# ML estimates for real and hypothetical materials (not first-principles results)

Rh₅Pt₃ in No. 123 by ML-r²SCAN -> mean linear CTE at 300 K 9.1 ppm/K
non-crystalline Ta-Al-P-O (cation ratio Ta:Al:P = 69:25:6) by ML-r2SCAN+rVV10 (remark: a learned potential made the glass) -> density 6.35 g/cm³
Pnma Sb2Se3(100) on F-43m AlP(110) by ML-r2SCAN+rVV10 with HSE06 band edges -> hole barrier from Sb₂Se₃ into AlP 0.09 eV
monoclinic Ni₅Ge₃(100) on top of cubic PbF₂(111) by ML-r2SCAN+rVV10 with HSE06 band edges (remark: this method failed a lab check) -> φBn 2.18 eV
beta-SnB₄O₇, manganese dopant on a tin site (Mn_Sn) by ML-DD-RSH-CAM (remark: further charges may be stable) -> charge-state transition level (+/0) referenced to the VBM 1.15 eV
RhSn/Ga₂AsP(110) Schottky junction by ML-r²SCAN -> interface energy per unit area 0.83 J m-2
PtSiSb in No. 61, tungsten dopant on an antimony site (W_Sb), growth conditions giving the lowest defect formation energy by ML-r2SCAN with HSE06 band edges (remark: further charges may be stable) -> formation energy (EF = Eg/2) 3.51 eV
C₂₀H₁₄N₂O₈ in No. 2 by ML-r2SCAN+rVV10 -> predicted energy band gap 2.26 eV
Fm-3m ScN(100) on P-3m1 CaMg2As2(0001), fit 2 by ML-r2SCAN+rVV10 (remark: this method failed a lab check) -> work of interfacial separation 0.90 J m-2
VGe2 on ZnO(000-1) by ML-r2SCAN with HSE06 band edges (remark: this method failed a lab check) -> φBn 0.12 eV
non-crystalline germanium-tellurium-selenium (25 at.% Ge, 12 at.% Te and 63 at.% Se) by ML-r2SCAN+D3 (remark: a learned potential made the glass) -> predicted bandgap without tail states 1.59 eV
Ba7In7CoNi9Sb7Pd7 in P-6m2 by ML-r²SCAN -> predicted energy band gap 0.00 eV
SrNi₃Ti₄O₁₂ in No. 204 by ML-HSE -> predicted energy band gap 3.19 eV
ScSb on GaN(10-10) by ML-r2SCAN with HSE06 band edges (remark: this method failed a lab check) -> φBn 0.75 eV
Sr₃Zn₄In₆Cu₃Ag₈ in No. 164 by ML-r²SCAN -> predicted energy band gap 0.00 eV
anti-K2NiF4-type Ca₄Bi₂O(001)/hexagonal MoTe₂(0001) by ML-r2SCAN+rVV10 with HSE06 band edges -> hole barrier from Ca₄Bi₂O into MoTe₂ 1.21 eV
Mg₄TaPO₉ in No. 165 by ML-HSE -> total (electronic + ionic) dielectric constant 13.4
LaY in No. 225 by ML-r²SCAN -> mean linear CTE at 300 K 10.0 ppm/K
VRu₂B₄ in No. 71 by ML-r²SCAN -> bulk modulus K 311 GPa
V₃Pt/Si(100) Schottky junction, with segregated Ir by ML-r2SCAN with HSE06 band edges (remark: this method failed a lab check) -> φBn 0.62 eV
non-crystalline (Zr₀.₄₉Hf₀.₃₈Si₀.₁₃)O₂ by ML-r²SCAN (remark: a learned potential made the glass) -> low-frequency dielectric constant 18.8
P₁₂N₁₃ in No. 12, (203̄) facet by an ML model of the study of adsorption in HSE06 (starting from r2SCAN's structures) -> HSE06 ΔE_ads(O) 0.19 eV
Gd₁₆Ga₈O₃₅ in No. 1 by ML-r²SCAN -> total (electronic + ionic) dielectric constant 18.1
MgSeO₃ in No. 62, gold dopant on a magnesium site (Au_Mg) by ML-DD-RSH-CAM (remark: further charges may be stable) -> charge-state transition level (0/-) referenced to the VBM 3.72 eV
EuPt₂RhO₆ in No. 65 by ML-HSE -> predicted energy band gap 0.00 eV
PbSI in C2/m, P on S's site by an ML model of the study of a defect (r2SCAN+rVV10, against HSE06's band edges) (remark: further charges may be stable) -> defect formation energy for a midgap Fermi level, minimized over the allowed atomic chemical potentials 1.60 eV
CuAu(101)/YOF(0001) stack by ML-r2SCAN+rVV10 with HSE06 band edges -> φBn 3.59 eV
P63/mmc Ti2GaC(0001) on I4/mmm TiH2(101), fit 2 by ML-r2SCAN+rVV10 (remark: this method failed a lab check) -> work of interfacial separation 3.67 J m-2
Pd₅PtSnZn₂ in No. 6, (111) facet by ML-r²SCAN -> fluorine adsorption energy calculated with the r²SCAN functional -0.24 eV
ordered BaSe₀.₂S₀.₈ in No. 71 by ML-r²SCAN -> E_form -2.43 eV atom⁻¹
V₂O₅ in No. 2, vacancy on the oxygen sublattice (v_O) by ML-DD-RSH-CAM (remark: further charges may be stable) -> charge-state transition level (0/-) referenced to the VBM 3.32 eV
a-SiO₂/a-HfO₂ (oxide layer: 50% Eu + 50% W, 3.6×10¹⁴ cations/cm²) by ML-r²SCAN (remark: a learned potential made the glass; this method failed a lab check; the HfO2 is largely crystalline) -> threshold voltage shift -0.291 V